Approximate values: calculated results with some random noise added.

At the approximate r²SCAN level, the segregation energy from bulk Si for bismuth occupying the silicon site at the interface of GaP grown on (001)-oriented silicon (0.84·10¹⁴ at./cm²) is about 0.1 eV.
Our approximate r²SCAN estimate of the segregation energy from bulk Si for B in place of Ge or Si at the interface of Si0.75Ge0.25 on Si(110) (1.19×10¹⁴ per cm²) (remark: the alloy is an ordered stand-in) is about -0.17 eV.
The approximate HSE06 data give the bulk-to-interface segregation energy ΔE_seg (InAs bulk reference) for the copper interstitial at the interface between InAs and the GaSb(001) substrate (1.33·10¹⁴ at./cm²) as 0.0 eV.
Checked the approximate r²SCAN segregation energy from bulk Si for the Si/Si0.75Ge0.25(001) heterostructure with Be replacing an interfacial Ge or Si atom (1.66·10¹⁴ at./cm²) (remark: the alloy is an ordered stand-in) and got -0.31 eV.
Question: For the copper interstitial defect at the interface formed by Si0.75Ge0.25 on the (001) face of silicon (0.84·10¹⁴ at./cm²) (remark: the alloy is an ordered stand-in), what is the segregation energy from bulk Si in approximate r²SCAN? Answer: -0.03 eV.
